Surrogate-model predictions

polar orthorhombic HfO2, Ta on Hf's site next to Ti on Hf's site / estimated HSE06 / binding energy of the +1 complex: 0.15 eV
SiC, As_C-V_C pair, q = -1, 3C / surrogate r2SCAN / hopping barrier for long-range diffusion: 4.2 eV
α-quartz SiO2, Re on the Si sublattice and substitutional Y on the Si site on neighbouring sites / ML-HSE06 (remark: shallow levels aren't counted) / 0/-1 thermodynamic level below the CBM: 2.51 eV
bixbyite Sc2O3, C_O-H_i complex / ML-HSE06 (remark: shallow levels aren't counted) / depth of the +5/+3 level below the CBM: 3.52 eV
2H-MoS2 (P63/mmc), silicon in place of one molybdenum atom beside a carbon atom occupying a sulfur site / ML-HSE06 (remark: shallow levels aren't counted) / transition level above valence band (0/-1): 0.34 eV
diamond, interstitial Mg with charge 0 / ML-HSE06 / hopping barrier for long-range diffusion: 2.37 eV
HfZrO4 (Pc), aluminum at a zirconium site paired with a zinc atom occupying a hafnium site, an ordered alloy / ML-estimated HSE06 / binding energy of the -1 complex: 1.11 eV
monoclinic ZrO2, Li at an interstitial site and one W atom in place of a host Zr atom on neighbouring sites / ML-predicted HSE06 (remark: shallow levels aren't counted) / -1/-2 level, VBM-referenced: 5.16 eV
ZnS (F-43m), substitutional Ti on the Zn sublattice diffusing with a Zn vacancy [0], zinc-blende / ML-estimated HSE06 / migration barrier: 1.53 eV
bixbyite Y2O3, Ca_Y substitution paired with selenium on the oxygen site / ML-HSE06 (remark: shallow levels aren't counted) / transition level below conduction band (+3/+1): 4.78 eV
bixbyite In2O3, phosphorus in place of one oxygen atom beside hafnium at an indium site / surrogate HSE06 / binding energy in the neutral charge state: 0.87 eV
cubic BN, Al in interstitial configuration, q = -1 / ML-estimated r2SCAN / energy barrier for diffusion (excluding formation): 2.68 eV
zinc-blende InP, N interstitial next to Ba on the In sublattice / ML-HSE06 / reaction energy gain for Ba_In(-1) + N_i(-1) → Ba_In–N_i(-2): -0.05 eV
litharge-type SnO, complex of the Sr_Sn substitutional defect and Zr substituting for Sn at nearest-neighbour separation / estimated HSE06 / binding energy for E_F pinned at mid-gap: -0.01 eV
zinc-blende GaP (F-43m), extra Na atom between lattice sites and an empty P lattice site side by side / ML-predicted HSE06 / complex binding energy with E_F at the valence band's top: -0.15 eV
wurtzite AlN (P63mc), single Cl atom replacing N and the Ga_Al substitutional defect on neighbouring sites / ML-estimated HSE06 / complex binding energy for total charge 0: 0.67 eV
ZrSiO4 (I41/amd), Zr occupying one O site as a nearest neighbour of a single Li atom replacing Zr / ML-predicted HSE06 / binding energy (positive if they attract) (Li_Zr(-3) + Zr_O(+1) → Li_Zr–Zr_O(-2)): 2.56 eV
diamond-cubic Ge, P on Ge's site next to interstitial Fe / ML-HSE06 / binding energy, neutral complex from neutral partners: 0.06 eV
wurtzite GaN (P63mc), Lu on Ga's site next to interstitial H / estimated HSE06 / binding energy when E_F lies at the conduction band's bottom: 0.58 eV
zinc-blende AlAs, Mo_int [0] / estimated HSE06 / activation energy for migration: 1.56 eV
zinc-blende ZnTe, W-on-Zn substitution as a nearest neighbour of N substituting for Te / ML-estimated HSE06 / binding energy in the neutral charge state: 1.71 eV
zinc-blende GaAs (F-43m), In on Ga's site next to interstitial F / ML-estimated HSE06 (remark: shallow levels aren't counted) / thermodynamic +1/-1 level above the valence band: 0.17 eV
Si2N2O (Cmc21), extra, interstitial copper atom beside the nitrogen vacancy / ML-estimated HSE06 / binding energy (positive if they attract) (between neutral defects): 4.51 eV
crystalline InGaZnO4, with Ga and Zn ordered in rows, Al_Zn substitutional defect in the first coordination shell of Be occupying one Ga site / estimated HSE06 / binding energy (positive if they attract) (Fermi level at the conduction band's bottom): 0.43 eV